Surrogate-model predictions

- Tl(0001) on TiO2(110) (brookite structure): ML-estimated r2SCAN+rVV10 (remark: this method failed a lab check: a work of adhesion's change between two substrates) W_sep 0.64 J/m2
- Pnma Pt3Ge2(101) on Pm-3m PdCu3(100): ML-estimated r2SCAN+rVV10 W_sep 2.84 J/m2